# Properties predicted by machine learning for real and hypothetical materials

When AgTcO₄ (001) (I4₁/a) on a ZnO (11-20) (P6₃mc) substrate is calculated with ML-r²SCAN+rVV10 (remark: this method failed a lab check), the separation work is 1.04 J/m².

When NaF (100) (Fm-3m) on a SrZn₂As₂ (0001) (P-3m1) substrate is calculated with ML-r²SCAN+rVV10 (remark: this method failed a lab check), the separation work is 0.39 J/m².

We ran ML-r²SCAN+rVV10 on I-42d CuBS2(110) on Fm-3m Au(111), fit 2 (remark: this method failed a lab check) and found that its separation work is 0.78 J/m².

We ran ML-r²SCAN+rVV10 on GeSb₂Te₄ (0001) (R-3m) on a SiSe₂ (010) (Ibam) substrate (remark: this method failed a lab check) and found that its separation work is 0.20 J/m².

When Pt (110) (Fm-3m) on a HfMo₂S₈ (001) (C2/c) substrate is calculated with ML-r²SCAN+rVV10 (remark: this method failed a lab check), the separation work is 1.80 J/m².

When Tc (10-10) (P6₃/mmc) on a Na₂PtO₂ (011) (Immm) substrate is calculated with ML-r²SCAN+rVV10 (remark: this method failed a lab check), the separation work is 1.24 J/m².

When Fm-3m ErSb(100) on P63/mmc C(0001) is calculated with ML-r²SCAN+rVV10 (remark: this method failed a lab check), the separation work is 0.34 J/m².

When IrF₃ (10-11) (R-3c) on a GaAs (110) (F-43m) substrate is calculated with ML-r²SCAN+rVV10 (remark: this method failed a lab check), the separation work is 1.94 J/m².

We ran ML-r²SCAN+rVV10 on P-6m2 InSe(0001) on R-3m Sb(0001) (remark: this method failed a lab check) and found that its separation work is 0.29 J/m².

When Ir₃Si (001) (I4/mcm) on a BaNb₄O₆ (001) (P4/mmm) substrate is calculated with ML-r²SCAN+rVV10 (remark: this method failed a lab check), the separation work is 2.40 J/m².

We ran ML-r²SCAN+rVV10 on Cu₂SnTe₃ (010) (Imm2) on a ZrSi₂ (010) (Cmcm) substrate (remark: this method failed a lab check) and found that its separation work is 1.76 J/m².

We ran ML-r²SCAN+rVV10 on Fm-3m ThP(100) on C2/c FeVO4(010) (remark: this method failed a lab check) and found that its separation work is 2.13 J/m².

We ran ML-r²SCAN+rVV10 on CuTe (001) (Pmmn) on a MgGeN₂ (010) (Pna2₁) substrate (remark: this method failed a lab check) and found that its separation work is 0.35 J/m².

We ran ML-r²SCAN+rVV10 on Ag (100) (Fm-3m) on a LaAsTe (001) (Pnma) substrate (remark: this method failed a lab check) and found that its separation work is 1.18 J/m².

We ran ML-r²SCAN+rVV10 on Ni₂In₃ (01-11) (P-3m1) on a BaSnO₃ (110) (Pm-3m) substrate, fit 4 (remark: this method failed a lab check) and found that its separation work is 1.26 J/m².

We ran ML-r²SCAN+rVV10 on Cr (100) (Im-3m) on a ScTe (10-11) (P6₃/mmc) substrate (remark: this method failed a lab check) and found that its separation work is 1.89 J/m².